Compound	Theory	E_c − E_F at the interface [eV]
Bi (0001) in contact with LiYF4 (101) (scheelite type)	ML-r2SCAN+rVV10 with HSE06 band edges	4.20